Estimates, from a fitted model

# ML-estimated elastic stiffness c_11 [gigapascals]; ML-estimated Young modulus [GPa]
Re0.99Cu0.01 615 457
Sn0.7Al0.3O2 300 289
Fe0.98Ni0.02 220 200
In0.943C0.02O0.98 140 87
ZnNb 240 206
GaAsS4 42 33.9
BeSnF4 55 35.4
TeBr6 12 12.5